| formula | symmetry | theory | maximum IR mode intensity [km/mol] |
|---|---|---|---|
| NaVO₃ | R3̄ | ML-DFT-r2SCAN | 2668 |
| LiFeF3 | Cmcm | ML-r2SCAN+U and HSE06 | 332 |
| Zn₂MnSnO₆ | Pc | ML-r2SCAN+U and HSE06 | 1229 |
| GeS₂ | Pa3̄ | ML-DFT-r2SCAN | 1081 |
| RbYbF₄ | I4₁/a | ML-r2SCAN and HSE06 | 434 |
| Na₂Ta₃Ga₃Sn₃W₂S₂₃ | P2₁/c | ML-r2SCAN+rVV10 and r2SCAN | 953 |
| Zn6Cd9TeO18 | Cm | ML-DFT-r2SCAN | 2143 |
| Sc₂AlN₃ | R3m | ML-DFT-r2SCAN | 3459 |
| NpP₄S₆O₆ | P2₁/m | ML-DFT-r2SCAN | 2322 |
| Al9Zn4Co2O19 | P4122 | ML-DFT-r2SCAN | 4733 |
| Sn₂Ge₂SbP₃ | C2 | ML-DFT-r2SCAN | 394 |
| Ca₃Mg(CO₃)₄ | P2₁ | ML-DFT-r2SCAN | 3433 |